Machine-learning estimates, not calculations

{"formula": "Ru(10-10) on a CaO(100) substrate", "xc": "surrogate r²SCAN+rVV10", "remark": "this method failed a lab check: work of separation", "interfacial work of separation [J/m^2]": 1.16}
{"formula": "Ni(111)/TaN-terminated TaN(0001) (ε-TaN type) stack", "xc": "surrogate r²SCAN+rVV10", "remark": "this method has passed no lab check, and failed one on pairs that react", "interfacial work of separation [J/m^2]": 2.8}
{"formula": "I4/mmm Ca4Sb2O(001) on P4/nmm SrHCl(001)", "xc": "surrogate r²SCAN+rVV10", "interfacial work of separation [J/m^2]": 0.23}
{"formula": "BeS(100) on a Ba2ZrS4(001) substrate", "xc": "surrogate r²SCAN+rVV10", "interfacial work of separation [J/m^2]": 1.31}
{"formula": "YSe(100) on a TaB(010) substrate", "xc": "surrogate r²SCAN+rVV10", "interfacial work of separation [J/m^2]": 2.26}
{"formula": "rhombohedral BaTiO3(11-20) on a LaTaO4(100) substrate", "xc": "surrogate r²SCAN+rVV10", "interfacial work of separation [J/m^2]": 1.37}
{"formula": "Pt(001)/rutile-type SnO2(100) stack", "xc": "surrogate r²SCAN+rVV10", "remark": "this method failed a lab check: a work of adhesion's change between two substrates", "interfacial work of separation [J/m^2]": 1.76}
{"formula": "Na(100) on a Ti3Al(0001) substrate", "xc": "surrogate r²SCAN+rVV10", "interfacial work of separation [J/m^2]": 1.16}
{"formula": "ThN(100) on a PdSe2(001) substrate", "xc": "surrogate r²SCAN+rVV10", "remark": "this method failed a lab check: work of separation", "interfacial work of separation [J/m^2]": 1.75}
{"formula": "I4/mcm Hf2Si(101) on Pnma ZrPtGe(101)", "xc": "surrogate r²SCAN+rVV10", "interfacial work of separation [J/m^2]": 3.55}
{"formula": "Ho(0001) on a tetragonal HfO2(001) substrate", "xc": "surrogate r²SCAN+rVV10", "remark": "this method failed a lab check: work of separation", "interfacial work of separation [J/m^2]": 2.19}
{"formula": "YF3(010) on a La2Hf2O7(110) substrate", "xc": "surrogate r²SCAN+rVV10", "interfacial work of separation [J/m^2]": 0.79}
{"formula": "Ti3Se4(11-20) on a Ni3Si(100) substrate", "xc": "surrogate r²SCAN+rVV10", "interfacial work of separation [J/m^2]": 2.15}
{"formula": "Pm-3m Ti3AlN(110) on F-43m TiPtGe(110)", "xc": "surrogate r²SCAN+rVV10", "remark": "this method failed a lab check: work of separation", "interfacial work of separation [J/m^2]": 3.97}
{"formula": "ZrGe2(001) on a Ni3B(011) substrate", "xc": "surrogate r²SCAN+rVV10", "interfacial work of separation [J/m^2]": 3.65}
{"formula": "Im-3m Ta(100) on Cmcm FeAl6(111)", "xc": "surrogate r²SCAN+rVV10", "interfacial work of separation [J/m^2]": 3.99}
{"formula": "PdTe(10-10) on a NaBr(110) substrate", "xc": "surrogate r²SCAN+rVV10", "remark": "this method failed a lab check: work of separation", "interfacial work of separation [J/m^2]": 0.33}
{"formula": "IrSi(010) on a Pd7Se4(110) substrate", "xc": "surrogate r²SCAN+rVV10", "interfacial work of separation [J/m^2]": 2.82}
{"formula": "AgAlO2(10-10) on a CsBr(110) substrate", "xc": "surrogate r²SCAN+rVV10", "interfacial work of separation [J/m^2]": 0.52}
{"formula": "Pt(111) on a K2S(111) substrate", "xc": "surrogate r²SCAN+rVV10", "remark": "this method failed a lab check: work of separation", "interfacial work of separation [J/m^2]": 0.65}
{"formula": "CuRhO2(10-14) on a HfSiO4(101) substrate", "xc": "surrogate r²SCAN+rVV10", "interfacial work of separation [J/m^2]": 0.88}
{"formula": "Pd4Se(100) on an Au(111) substrate", "xc": "surrogate r²SCAN+rVV10", "interfacial work of separation [J/m^2]": 2.97}
{"formula": "KCl(100) on an Ar(111) substrate", "xc": "surrogate r²SCAN+rVV10", "interfacial work of separation [J/m^2]": 0.07}
{"formula": "K(110)/scheelite-type PbWO4(001) stack", "xc": "surrogate r²SCAN+rVV10", "remark": "this method failed a lab check: a work of adhesion's change between two substrates", "interfacial work of separation [J/m^2]": 0.85}
{"formula": "Pm-3m TmTl(110) on I-42d AgAlTe2(110)", "xc": "surrogate r²SCAN+rVV10", "remark": "this method failed a lab check: work of separation", "interfacial work of separation [J/m^2]": 1.23}
{"formula": "Tc(10-10) on a CoGa(110) substrate", "xc": "surrogate r²SCAN+rVV10", "interfacial work of separation [J/m^2]": 3.98}
{"formula": "Co2AlSi2(0001) on a Nb3Se4(11-20) substrate", "xc": "surrogate r²SCAN+rVV10", "interfacial work of separation [J/m^2]": 0.88}
{"formula": "Ni(100) on a LaBi(100) substrate", "xc": "surrogate r²SCAN+rVV10", "interfacial work of separation [J/m^2]": 2.35}
{"formula": "Pb(111)/rutile-type IrO2(101) stack", "xc": "surrogate r²SCAN+rVV10", "remark": "this method has passed no lab check, and failed one on pairs that react", "interfacial work of separation [J/m^2]": 1.62}
{"formula": "Ta(110) on a SiO2(100) [I-42d] substrate", "xc": "surrogate r²SCAN+rVV10", "remark": "this method failed a lab check: work of separation", "interfacial work of separation [J/m^2]": 2.75}
{"formula": "Fm-3m Ir2P(110) on Pm-3m TiRu(110)", "xc": "surrogate r²SCAN+rVV10", "interfacial work of separation [J/m^2]": 4.77}
{"formula": "P63/mmc V2AlC(0001) on R-3m Sb2Te2Se(0001)", "xc": "surrogate r²SCAN+rVV10", "remark": "this method failed a lab check: work of separation", "interfacial work of separation [J/m^2]": 1.92}